Estimated by a model fitted to DFT

4H-SiC, diffusion of interstitial phosphorus, +5 charge state | ML-estimated HSE06 | migration barrier: 2.64 eV